Machine-learning estimates, not calculations

MgAu (110) on top of Al (100) was studied in ML-predicted r2SCAN+rVV10, where its work of separation equals 1.9 J/m².